Rough figures, taken from calculations and perturbed at random.

Evaluating the VBO (CeO2 − CaTiO3) for a film of Fm-3m CeO2 (110) on Pnma CaTiO3 (001) with approximate r2SCAN+rVV10 with HSE06 band edges gives 1.15 eV.
With the approximate r²SCAN functional, the ΔE_seg (bulk Si → interface) for interstitial F at the Si0.5Ge0.5/Si(001) interface (incorporated dose: 1.69x10^14 at/cm2) (remark: the alloy is an ordered stand-in) works out to -0.1 eV.
For a P6/mmm CoSn (10-10)/R-3m RbLuSe2 (0001) Schottky contact (remark: this method failed a lab check: a barrier's change between two metals on one substrate), approximate r2SCAN+rVV10 with HSE06 band edges gives the Ec − EF at the interface as 3.0 eV.
Checked the approximate r²SCAN lowest obtained energy ΔE_min at 4.3 Å defect spacing and charge +3, measured from the closest-pair configuration for F on O's site next to a vacancy of O in rutile GeO2 (P42/mnm) and got 0.15 eV.
Density functional theory with approximate HSE06 + SOC puts the CBO (Hg0.0625Cd0.9375Se − Hg0.375Cd0.625Se) for the HgCdSe (37.5% Hg)/HgCdSe (6.25% Hg) heterojunction, strained to GaSb (001) at 0.17 eV.
